Estimates for ideal, clean interfaces

Pd3Te2(010) on top of Ni2Si(100) by ML-estimated r2SCAN+rVV10 -> work of separation 2.65 J/m2
Sr2Nb5O9(001) on top of CdSiAs2(110) by ML-estimated r2SCAN+rVV10 (remark: this method failed a lab check: work of separation) -> work of separation 1.08 J/m2
Pm-3m CoAl(110) on Fm-3m Ag(110) by ML-estimated r2SCAN+rVV10 -> work of separation 2.51 J/m2
Pd3Sn(100) on top of MgSe2(100) by ML-estimated r2SCAN+rVV10 (remark: this method failed a lab check: work of separation) -> work of separation 1.65 J/m2